Surrogate-model predictions

{"formula": "Pm-3m FeNi3 (100) with a P-6m2 tungsten carbide (10-10) overlayer", "xc": "ML-estimated r2SCAN+rVV10", "separation work [J m-2]": 5.23}
{"formula": "I-42d zinc germanium phosphide (100) with a P4/mmm iron platinum (001) overlayer", "xc": "ML-estimated r2SCAN+rVV10", "remark": "this method failed a lab check: work of separation", "separation work [J m-2]": 2.72}
{"formula": "F-43m YNiSb (110) with a P42/mnm nickel fluoride (110) overlayer", "xc": "ML-estimated r2SCAN+rVV10", "separation work [J m-2]": 1.55}
{"formula": "Fm-3m VH2(111) on R-3 NiTiO3(0001)", "xc": "ML-estimated r2SCAN+rVV10", "remark": "this method failed a lab check: work of separation", "separation work [J m-2]": 1.88}
{"formula": "Pm-3n Nb3Au(110) on Fd-3m LaNi2(100)", "xc": "ML-estimated r2SCAN+rVV10", "separation work [J m-2]": 3.63}
{"formula": "P63/mmc nickel antimonide (10-11) with an Im-3m vanadium (100) overlayer", "xc": "ML-estimated r2SCAN+rVV10", "separation work [J m-2]": 3.87}
{"formula": "Fd-3m Ge(111) on P-3m1 Nd2O3(0001)", "xc": "ML-estimated r2SCAN+rVV10", "separation work [J m-2]": 0.72}
{"formula": "C2/m Pt3Si (10-1) with a P-6m2 niobium nitride (10-11) overlayer", "xc": "ML-estimated r2SCAN+rVV10", "separation work [J m-2]": 4.18}
{"formula": "Ibam Ba2ZnSb2(110) on C2/c PrNbO4(22-1)", "xc": "ML-estimated r2SCAN+rVV10", "separation work [J m-2]": 0.65}
{"formula": "P-3m1 PdTe2(0001) on F-43m BeS(111)B", "xc": "ML-estimated r2SCAN+rVV10", "remark": "this method failed a lab check: work of separation", "separation work [J m-2]": 0.44}
{"formula": "P6/mmm LaGa2 (10-11) with a R-3m molybdenum diboride (10-14) overlayer", "xc": "ML-estimated r2SCAN+rVV10", "separation work [J m-2]": 2.6}
{"formula": "R-3m sodium azide (11-20) with a P63/mmc rhenium (0001) overlayer", "xc": "ML-estimated r2SCAN+rVV10", "remark": "this method failed a lab check: work of separation", "separation work [J m-2]": 0.7}